Estimates from a network trained on simulations (not calculations):

formula, symmetry, theory, absorptive part of the interband relative permittivity at 0.75 eV
ZrNi2Bi6, Amm2, ML-r2SCAN+rVV10, 60
ScTi7B2Te4, "I4mm, no. 107", ML-r²SCAN, 28.8
LaSc3Co2, "Pmc2_1, no. 26", ML-r²SCAN, 38.8
Ta6Fe16Sn7, "Pm-3m, no. 221", ML-r²SCAN, 43.9
Mg3Ru4Au9, "P312, no. 149", ML-r²SCAN, 55
Sr5Sb3S8, R-3m, ML-r2SCAN+rVV10, 2.41
CaSn2Ru2, "I4/mmm, no. 139", ML-r²SCAN, 29.0
Ca4Ta2Ga3B3Ir8, "P-4m2, no. 115", ML-r²SCAN, 32.2
Ba3YS4, "F-43m, no. 216", ML-r2SCAN+rVV10, 1.67
CoNiSn4, "P4/mmm, no. 123", ML-r²SCAN, 24.3
Sr2NiZnP2, "Aem2, no. 39", ML-r²SCAN, 5.10
FeCo2Te12Pd6, C2/m, ML-r²SCAN, 50.8
SnSc2Se3, "Immm, no. 71", ML-r²SCAN, 4.50
Zn2TaAl, "P4mm, no. 99", ML-r²SCAN, 18.6
Y2PuMg6Si4Sn2, "P-42m, no. 111", ML-r²SCAN, 20.6
Ca2Al3InBi6, "P4/nbm, no. 125", ML-r²SCAN, 28.0
ZnPdRh2O6, "Cmmm, no. 65", ML-r²SCAN, 14.2
ScTaAl9BC7, "P-6m2, no. 187", ML-r²SCAN, 1.88
La4Pd3Pt, Pmm2, ML-r²SCAN, 18.3
Y3NiPd5PtRh, "P-4m2, no. 115", ML-r²SCAN, 37.7
Zr2In4Ga5Pd3, "P3m1, no. 156", ML-r²SCAN, 50.7
Ti3MnNb7AlNi12, P4/nmm, ML-r²SCAN, 59
Ag6InSi, "P4/mmm, no. 123", ML-r²SCAN, 46.6
Ni2GaSi2, "P6_3/mmc, no. 194", ML-r²SCAN, 25.1
Sc4TeB3, "P6_3/mmc, no. 194", ML-r²SCAN, 23.3
SrAg4Mg2, "Cmmm, no. 65", ML-r²SCAN, 49.4
MgPd3Ga2, "P-3m1, no. 164", ML-r²SCAN, 12.4
Au3AgZn12, "P4/mmm, no. 123", ML-r²SCAN, 38.7
Sr3Mg2Au4, "P3m1, no. 156", ML-r²SCAN, 40.9
FeAuGa, "Pmmm, no. 47", ML-r²SCAN, 44.5
ScTa2Al5B2, "Cmmm, no. 65", ML-r²SCAN, 34.7
Ca4Cu13Ni3, "C2/m, no. 12", ML-r²SCAN, 55